Surrogate-model predictions

Within ML-r2SCAN+rVV10, Fm-3m Ir(111) on F-43m YNiBi(110) (remark: this method failed a lab check: work of separation) is found to have a work of separation (WoS) of 3.24 J m-2. Within ML-r2SCAN+rVV10, Cmcm HfGe2(001) on I41/a CaMoO4(001) (remark: this method failed a lab check: work of separation) is found to have a work of separation (WoS) of 1.03 J m-2. Within ML-r2SCAN+rVV10, MoP$_2$(010) [Cmc2$_1$] on an AgGaTe$_2$(101) [I$\bar{4}$2d] substrate (remark: this method failed a lab check: work of separation) is found to have a work of separation (WoS) of 0.62 J m-2. P63/mmc Cd(0001) on Cmcm HfSi2(010) was studied in ML-r2SCAN+rVV10, where its work of separation (WoS) equals 2.06 J m-2. Within ML-r2SCAN+rVV10, CuAu$_3$(100) [Pm$\bar{3}$m] on a NaInSe$_2$(10$\bar{1}$4) [R$\bar{3}$m] substrate (remark: this method failed a lab check: work of separation) is found to have a work of separation (WoS) of 1.14 J m-2. P3121 BiPO4(0001) on R-3m RbDyS2(0001) was studied in ML-r2SCAN+rVV10, where its work of separation (WoS) equals 0.48 J m-2. V$_3$Sb(110) [Pm$\bar{3}$n] on a Mo$_3$Ga(110) [Pm$\bar{3}$n] substrate was studied in ML-r2SCAN+rVV10, where its work of separation (WoS) equals 6.75 J m-2. Within ML-r2SCAN+rVV10, Re(0001) in contact with Mg-terminated MgB$_2$(0001) (aluminium diboride structure) (remark: this method has passed no lab check, and failed one on pairs that react) is found to have an interfacial cleavage energy of 3.24 J m-2. Within ML-r2SCAN+rVV10, Fe(111) [Im$\bar{3}$m] on a TiN(100) [Fm$\bar{3}$m] substrate is found to have a work of separation (WoS) of 3.1 J m-2. Within ML-r2SCAN+rVV10, P63/mmc Mg(10-10) on P6/mmm CoSn(0001) is found to have a work of separation (WoS) of 2.43 J m-2. Mo$_2$C(010) [Pbcn] on a Sr$_2$Ge(100) [Pnma] substrate was studied in ML-r2SCAN+rVV10 (remark: this method failed a lab check: work of separation), where its work of separation (WoS) equals 1.87 J m-2. Nb$_3$Se$_4$(10$\bar{1}$0) [P6$_3$/m] on a DyH$_2$(111) [Fm$\bar{3}$m] substrate was studied in ML-r2SCAN+rVV10, where its work of separation (WoS) equals 1.39 J m-2. Within ML-r2SCAN+rVV10, Ta$_2$GaC(0001) [P6$_3$/mmc] on a GaN(11$\bar{2}$0) [P6$_3$mc] substrate (remark: this method failed a lab check: work of separation) is found to have a work of separation (WoS) of 3.25 J m-2. Within ML-r2SCAN+rVV10, MnGa(001) [P4/mmm] on a ScB$_2$(0001) [P6/mmm] substrate is found to have a work of separation (WoS) of 5.5 J m-2. Pnma Cr3C2(100) on R-3m Bi4Se3(0001) was studied in ML-r2SCAN+rVV10, where its work of separation (WoS) equals 2.39 J m-2. Within ML-r2SCAN+rVV10, P-3m1 BaMg2Sb2(10-11) on I4/m CsAgO(110) is found to have a work of separation (WoS) of 0.59 J m-2.